Compound, Space group, Functional, Reflectance (λ = 650 nm) [%]
La3Mg2BeO3, "I4mm, tetragonal", ML-DFT (r2SCAN), 52